Output of a DFT surrogate for possibly hypothetical materials.

Crystal & Functional & Remark & Hole barrier from the first layer into the second [eV] \\
\hline
β-Al1.25In0.25Ga0.5O3/β-Al0.5Ga1.5O3, coherently strained to (001)-oriented β-Ga2O3 & an ML model of a dielectric-dependent hybrid with spin–orbit coupling & this method failed a lab check & -0.24 \\
β-Al0.5In0.25Ga1.25O3/β-Al1.25In0.25Ga0.5O3, coherently strained to (−201)-oriented β-Al0.75In0.5Ga0.75O3 & an ML model of a dielectric-dependent hybrid with spin–orbit coupling & this method failed a lab check & 0.30 \\
KNb0.5Sb0.5O3/BaSnO3, coherently strained to (001)-oriented YLuO3 & an ML model of a dielectric-dependent hybrid with spin–orbit coupling & this method failed a lab check & 0.24 \\
LaScO3/BaTi0.5Ge0.5O3 on SrTiO3(001) & an ML model of a dielectric-dependent hybrid with spin–orbit coupling & this method failed a lab check & 0.02 \\
β-Al0.75Ga1.25O3/β-Al1.25Ga0.75O3, coherently strained to (001)-oriented β-Ga2O3 & an ML model of a dielectric-dependent hybrid with spin–orbit coupling & this method failed a lab check & 0.14 \\
β-Al0.5In0.25Ga1.25O3/β-Al1.5In0.5O3, coherently strained to (−201)-oriented β-Ga2O3 & an ML model of a dielectric-dependent hybrid with spin–orbit coupling & this method failed a lab check & 0.20 \\
BaZrO3/BiInO3, coherently strained to (001)-oriented PrScO3 & an ML model of a dielectric-dependent hybrid with spin–orbit coupling & this method failed a lab check & -1.17 \\
LaScO3/LaAlO3 on LaAl0.75Y0.25O3(001) & an ML model of a dielectric-dependent hybrid with spin–orbit coupling & this method failed a lab check & 0.05 \\
β-Al0.25In0.5Ga1.25O3/β-Al1.25In0.5Ga0.25O3 on β-Al0.5In0.25Ga1.25O3(001) & an ML model of a dielectric-dependent hybrid with spin–orbit coupling & this method failed a lab check & 0.32 \\
β-Al0.25In0.25Ga1.5O3/β-Al1.25Ga0.75O3 on β-Al1.5Ga0.5O3(−201) & an ML model of a dielectric-dependent hybrid with spin–orbit coupling & this method failed a lab check & 0.50 \\
β-Al0.25In0.5Ga1.25O3/β-Al1.5In0.25Ga0.25O3 on β-AlGaO3(001) & an ML model of a dielectric-dependent hybrid with spin–orbit coupling & this method failed a lab check & 0.54 \\
PbTiO3/SrZrO3, coherently strained to (001)-oriented BaTiO3 & an ML model of a dielectric-dependent hybrid with spin–orbit coupling & this method failed a lab check & 1.58 \\
YInO3/La0.5Y0.5ScO3, coherently strained to (001)-oriented LaInO3 & an ML model of a dielectric-dependent hybrid with spin–orbit coupling & this method failed a lab check & 0.12 \\
PbHfO3/KNbO3, coherently strained to (001)-oriented KTa0.25Sb0.75O3 & an ML model of a dielectric-dependent hybrid with spin–orbit coupling & this method failed a lab check & 0.82 \\
La0.5Bi0.5InO3/SrSnO3, coherently strained to (001)-oriented KTaO3 & an ML model of a dielectric-dependent hybrid with spin–orbit coupling & this method failed a lab check & 1.51 \\
β-Al1.25Ga0.75O3/β-Al0.5In0.5GaO3, coherently strained to (−201)-oriented β-AlIn0.25Ga0.75O3 & an ML model of a dielectric-dependent hybrid with spin–orbit coupling & this method failed a lab check & -0.71 \\